Estimates from a network trained on simulations (not simulated directly)

We ran ML-r²SCAN on the point defect V(Al)^{0} in Ti5AlZn4 (R-3m, no. 166) (Al-rich regime) and found that its E_f is 2.66 eV.
We ran ML-r²SCAN on the point defect V(O)^{0} in Ba8Lu3HfNb4O24 (Pm-3m, no. 221) (O-rich regime) and found that its E_f is 6.66 eV.
We ran ML-r²SCAN on the point defect V(N)^{0} in Zr3InN (Cmcm, no. 63) (N-rich regime) and found that its E_f is 4.76 eV.
When the point defect V(Sn)^{0} in LaMg6Sn2 (P4/mmm, no. 123) (Sn-rich regime) is calculated with ML-r²SCAN, the E_f is 1.82 eV.
We ran ML-r²SCAN on a neutral Sr vacancy in Ba2SrSbO6 (Fm-3m) (Sr-rich) and found that its E_f is 7.82 eV.
We ran ML-r²SCAN on the point defect Vac(Cr)^{0} in VMoCr2 (Fm-3m, no. 225) (Cr-rich regime) and found that its E_f is 2.72 eV.
We ran ML-r2SCAN+rVV10 on the point defect V(As)^{0} in Cs4RbNaAs2 (Pmn2_1, no. 31) (As-rich regime) and found that its E_f is 2.15 eV.
We ran ML-r2SCAN+U on the point defect V(O)^{0} in Sr3NiRu2O9 (P6_3/mmc, no. 194) (O-rich regime) and found that its E_f is 3.39 eV.
When the point defect V(N)^{0} in Sc3MgN (P2_1/m, no. 11) (N-rich regime) is calculated with ML-r²SCAN, the E_f is 4.53 eV.
We ran ML-r²SCAN on the point defect V(C)^{0} in Ti9Ga2Bi2B2C4 (P-6m2, no. 187) (C-rich regime) and found that its E_f is 3.20 eV.
We ran ML-r²SCAN on a neutral Ru vacancy in Yb3Mg2Si4Ru2 (Fddd) (Ru-rich) and found that its E_f is 2.20 eV.
We ran ML-r²SCAN on the point defect V(Mg)^{0} in SrLa2ThMgAl2 (P-1, no. 2) (Mg-rich regime) and found that its E_f is 1.03 eV.
When the point defect V(Y)^{0} in Y4Sc3Mg (P-6m2, no. 187) (Y-rich regime) is calculated with ML-r²SCAN, the E_f is 1.74 eV.
We ran ML-r2SCAN+rVV10 on the point defect V(Te)^{0} in Ca3Mg2Sb2Te2 (P-3m1, no. 164) (Te-rich regime) and found that its E_f is 4.63 eV.
When a neutral K vacancy in RbKSe (F-43m) (K-rich) is calculated with ML-r²SCAN, the E_f is 2.92 eV.
When the point defect V(Sr)^{0} in SrCa6Mn (C2/c, no. 15) (Sr-rich regime) is calculated with ML-r²SCAN, the E_f is 1.06 eV.
We ran ML-r2SCAN+U on a neutral O vacancy in HgMnSnO4 (Pnma) (O-rich) and found that its E_f is 2.43 eV.
We ran ML-r²SCAN on the point defect V(Ta)^{0} in Ta2MoMn (Pmma, no. 51) (Ta-rich regime) and found that its E_f is 3.50 eV.
We ran ML-r²SCAN on the point defect V(Ga)^{0} in YRuRh2Ga4 (P3, no. 143) (Ga-rich regime) and found that its E_f is 2.19 eV.
When the point defect V(N)^{0} in Ca7ZrN6 (Ibam, no. 72) (N-rich regime) is calculated with ML-r²SCAN, the E_f is 2.93 eV.
We ran ML-HSE on the point defect V(O)^{0} in CaSb2O6 (P-31m, no. 162) (O-rich regime) and found that its E_f is 3.97 eV.
We ran ML-r²SCAN on a neutral Au vacancy in PAu2In (Fm-3m) (Au-rich) and found that its E_f is -0.04 eV.
When the point defect V(C)^{0} in C14H14Cu2I2N4 (P-1, no. 2) (C-rich regime) is calculated with ML-r²SCAN, the E_f is 0.43 eV.
We ran ML-r²SCAN on the point defect V(C)^{0} in TiTaC2 (R-3m, no. 166) (C-rich regime) and found that its E_f is 0.69 eV.
We ran ML-r²SCAN on the point defect V(Ag)^{0} in BaAg2SiS4 (P3_121, no. 152) (Ag-rich regime) and found that its E_f is 0.72 eV.
We ran ML-r²SCAN on the point defect V(Sc)^{0} in ScPt2Ga (Fm-3m, no. 225) (Sc-rich regime) and found that its E_f is 2.72 eV.
When the point defect V(Sc)^{0} in Sc2HfAl6 (P6/mmm, no. 191) (Sc-rich regime) is calculated with ML-r²SCAN, the E_f is 2.52 eV.
We ran ML-r2SCAN+rVV10 on the point defect V(Se)^{0} in Zn2TeSe (Cm, no. 8) (Se-rich regime) and found that its E_f is 3.84 eV.
When the point defect V(S)^{0} in Ni2ZnGeTe2S2 (C2, no. 5) (S-rich regime) is calculated with ML-r²SCAN, the E_f is 2.45 eV.
When the point defect V(S)^{0} in LaIn3S6 (P2_1/m, no. 11) (S-rich regime) is calculated with ML-r²SCAN, the E_f is 2.08 eV.
We ran ML-r²SCAN on the point defect V(Ge)^{0} in Ca2NiGe (R3m, no. 160) (Ge-rich regime) and found that its E_f is 2.54 eV.
When the point defect V(W)^{0} in WMo3 (Cm, no. 8) (W-rich regime) is calculated with ML-r²SCAN, the E_f is 3.24 eV.